Predictions of a model fitted to DFT (not calculations)

| crystal | functional | result |
|---|---|---|
| monoclinic Pt$_6$Si$_5$(001)/tetragonal HfH$_2$(101) interface | ML-r²SCAN+rVV10 | work function of Pt$_6$Si$_5$ minus that of HfH$_2$ 1.38 eV |
| cubic MgAu(111)/cubic CoSi$_2$(111) interface | ML-r²SCAN+rVV10 | work function of MgAu minus that of CoSi$_2$ -1.07 eV |
| P63/mmc Hf2S(10-12) on C2/m TaSb2(20-1) | ML-r²SCAN+rVV10 | work function of Hf$_2$S minus that of TaSb$_2$ -0.92 eV |
| hexagonal Mo$_2$GaC(0001)/cubic NiMnSb(110) interface | ML-r²SCAN+rVV10 | work function of Mo$_2$GaC minus that of NiMnSb 0.22 eV |
| P6/mmm TiB2(10-11) on P-6m2 TaN(10-10) | ML-r²SCAN+rVV10 | work function of TiB$_2$ minus that of TaN -0.88 eV |
| rhombohedral LaCuO$_3$(10-14)/tetragonal Fe$_2$B(101) interface, lattice match 2 | ML-r²SCAN+rVV10 | work function of LaCuO$_3$ minus that of Fe$_2$B 1.94 eV |
| cubic PrMg$_2$(110)/cubic AuZn(100) interface | ML-r²SCAN+rVV10 | work function of PrMg$_2$ minus that of AuZn -1.55 eV |
| orthorhombic Ti$_2$Se(100)/orthorhombic Cu$_3$Al(001) interface | ML-r²SCAN+rVV10 | work function of Ti$_2$Se minus that of Cu$_3$Al -0.86 eV |
| TiSi$_2$(111) (Fddd)/CaIn$_4$(101) (I4/mmm) interface | ML-r²SCAN+rVV10 | work function of TiSi$_2$ minus that of CaIn$_4$ 0.84 eV |
| tetragonal Sn(100)/cubic PrMg$_2$(100) interface | ML-r²SCAN+rVV10 | work function of Sn minus that of PrMg$_2$ 0.94 eV |
| cubic Ag(111)/hexagonal TaO$_2$(0001) interface | ML-r²SCAN+rVV10 | work function of Ag minus that of TaO$_2$ -0.39 eV |
| hexagonal Ta$_3$AlC$_2$(0001)/hexagonal La(0001) interface | ML-r²SCAN+rVV10 | work function of Ta$_3$AlC$_2$ minus that of La 1.70 eV |
| cubic NbC(100)/cubic V(110) interface | ML-r²SCAN+rVV10 | work function of NbC minus that of V -1.29 eV |
| cubic YSb(100)/hexagonal NiAs(10-10) interface, lattice match 2 | ML-r²SCAN+rVV10 | work function of YSb minus that of NiAs -0.93 eV |
| cubic ThN(100)/cubic TaN(100) interface | ML-r²SCAN+rVV10 | work function of ThN minus that of TaN -0.69 eV |
| cubic Nb$_3$Te(100)/cubic Ag(111) interface | ML-r²SCAN+rVV10 | work function of Nb$_3$Te minus that of Ag -0.78 eV |
| Fm-3m Al(100) on I4/mmm Pt2Si(112) | ML-r²SCAN+rVV10 | work function of Al minus that of Pt$_2$Si -1.02 eV |
| cubic TbMg(110)/cubic Pd(100) interface, lattice match 4 | ML-r²SCAN+rVV10 | work function of TbMg minus that of Pd -1.46 eV |
| cubic Li(111)/hexagonal FeSn(0001) interface | ML-r²SCAN+rVV10 | work function of Li minus that of FeSn -1.86 eV |
| cubic Ir(111)/tetragonal CoPt(101) interface | ML-r²SCAN+rVV10 | work function of Ir minus that of CoPt 0.54 eV |
| hexagonal Hf$_5$Si$_3$(0001)/W(100) (Im-3m) interface, lattice match 4 | ML-r²SCAN+rVV10 | work function of Hf$_5$Si$_3$ minus that of W -0.78 eV |
| cubic ZrB$_{12}$(111)/trigonal Sb$_2$Te(0001) interface | ML-r²SCAN+rVV10 | work function of ZrB$_{12}$ minus that of Sb$_2$Te 1.27 eV |
| tetragonal MnAl(201)/hexagonal Be(0001) interface | ML-r²SCAN+rVV10 | work function of MnAl minus that of Be -1.08 eV |
| tetragonal In(001)/cubic ScPd$_3$(111) interface | ML-r²SCAN+rVV10 | work function of In minus that of ScPd$_3$ -0.52 eV |
| Pm-3m PrCd(110) on P-3m1 PdTe2(0001) | ML-r²SCAN+rVV10 | work function of PrCd minus that of PdTe$_2$ -1.48 eV |
| cubic Pd(110)/cubic LuIr$_2$(110) interface | ML-r²SCAN+rVV10 | work function of Pd minus that of LuIr$_2$ 0.33 eV |
| cubic Pt(111)/orthorhombic Hf$_3$AlN(001) interface, lattice match 3 | ML-r²SCAN+rVV10 | work function of Pt minus that of Hf$_3$AlN 1.90 eV |
| cubic Ag(111)/cubic ThN(100) interface | ML-r²SCAN+rVV10 | work function of Ag minus that of ThN 2.16 eV |
| cubic ThSe(100)/cubic TaC(100) interface | ML-r²SCAN+rVV10 | work function of ThSe minus that of TaC -1.01 eV |
| tetragonal Zr$_3$Te(100)/cubic LaPd$_3$(110) interface | ML-r²SCAN+rVV10 | work function of Zr$_3$Te minus that of LaPd$_3$ -0.82 eV |
| monoclinic NbSe$_3$(10-1)/hexagonal Ti$_2$AlN(0001) interface | ML-r²SCAN+rVV10 | work function of NbSe$_3$ minus that of Ti$_2$AlN 0.01 eV |
| cubic HfW$_2$(110)/tetragonal Fe$_2$B(101) interface, lattice match 2 | ML-r²SCAN+rVV10 | work function of HfW$_2$ minus that of Fe$_2$B -0.10 eV |